Compound & Space group & Case & Functional & Remark & Result \\
\hline
LiSc(ZrO3)2 & R-3 & - & ML-r2SCAN & - & effective mass of electrons 2.51 m_0 \\
KScSi2O6 & C2/c & (110) surface & an ML model of the study of adsorption in HSE06+D4 (starting from r2SCAN's structures) & - & O* adsorption energy ΔE_ads (hybrid DFT, HSE06+D4) 3.17 eV \\
CuScSnSeS2 & Cmcm & - & ML-r2SCAN & - & optical dielectric constant calculated with r2SCAN 11.4 \\
Ag2HgGeS4 & P-1, #2 & - & ML-r2SCAN+rVV10 & - & effective mass of electrons 0.174 m_0 \\
Ba3PdAs & P21/c, #14 & - & ML-r2SCAN+rVV10 & - & bulk modulus B 26.6 GPa \\
SrLa3TiSe12 & R-3m, #166 & - & ML-r2SCAN+rVV10, from the Fermi surface & - & average Drude plasma frequency 2.94 eV \\
ThNb3As2(120) surface & P42/n, #86 & - & ML-r2SCAN & - & work function Φ 3.56 eV \\
SrCaNiAl & R3m, #160 & - & ML-r2SCAN+rVV10 & - & heat of formation -0.19 eV per atom \\
AgSbSe3 & C2/m & - & ML-HSE06 & - & predicted energy band gap 0.00 eV \\
Ca-terminated CaTiO3(010) (orthorhombic perovskite structure) with a CuPd(110) overlayer & - & - & ML-r2SCAN+rVV10 with HSE06 band edges & - & Schottky barrier height for electrons 1.50 eV \\
ordered GeSe0.25S0.75 & P-1, #2 & point defect O_Se & an ML model of the study of a defect (r2SCAN+rVV10, against HSE06's band edges) & further charges may be stable & formation energy of the defect with the Fermi level at mid-gap, under growth conditions that favour it 0.84 eV \\
WS2 monolayer contacted by Ru(10-11) & - & - & ML-r2SCAN+rVV10 with HSE06 band edges & this method failed a lab check & Schottky barrier height for electrons 0.87 eV \\
β-(Al0.375Ga0.625)2O3/β-(Al0.625Ga0.375)2O3, strained to β-AlGaO3 (010) & - & - & an ML model of a dielectric-dependent hybrid + SOC & this method failed a lab check & conduction-band offset (second layer minus the first layer) 0.55 eV \\
AlAs/In0.5Al0.375Ga0.125P, strained to In0.25Al0.75As (001) & - & - & ML-HSE06 + SOC & this method failed a lab check & valence-band offset (first layer minus the second layer) 0.12 eV \\
Ba6Ge5N2 & Pmmn, #59 & - & ML-HSE06 & - & predicted energy band gap 0.00 eV \\
W & Im-3m, #229 & isolated Ag impurity & ML-r2SCAN & - & solution energy E_sol (elemental solute reference) 2.68 eV \\
In0.0625Al0.125Ga0.8125N/CdZnO (25% Cd), strained to ZnO (10−10) & - & - & ML-HSE06 + SOC & this method failed a lab check & conduction-band offset (second layer minus the first layer) -0.78 eV \\
Mn2Fe3Co & P4/mmm, #123 & - & ML-r2SCAN & - & average linear thermal expansivity at T = 300 K 11.7 ×10⁻⁶ K⁻¹ \\
crystalline Hf3TaN4/amorphous SiO2 stack & - & - & ML-r2SCAN & a learned potential made the glass & unrelaxed work of adhesion 0.54 J m-2 \\
CaSn2O5 & Cmcm, #63 & point defect Ca_Sn, in the growth that favours it most & ML-r2SCAN with HSE06 band edges & further charges may be stable & formation energy with the Fermi level at midgap 3.11 eV \\
NaCa3TaO6 & R-3c, #167 & point defect Cs_Ca & an ML model of the study of a defect (r2SCAN, against HSE06's band edges, with one trapped carrier's self-interaction removed) & further charges may be stable & formation energy of the defect with the Fermi level at mid-gap, under growth conditions that favour it 1.21 eV \\
InGaP (56.25% In)/GaAsP (12.5% P), strained to In0.3125Ga0.6875P (001) & - & - & ML-HSE06 + SOC & this method failed a lab check & valence-band offset (first layer minus the second layer) -0.38 eV \\
non-crystalline (Ta2O5)0.551(P2O5)0.144(BaO)0.305 & - & - & ML-r2SCAN+rVV10 & a learned potential made the glass & density 6.39 g/cm³ \\
hexagonal CdSe(11-20)/rhombohedral CuInO2(01-12) heterointerface & - & - & ML-r2SCAN+rVV10 with HSE06 band edges & - & valence-band offset (film minus the substrate) -0.17 eV \\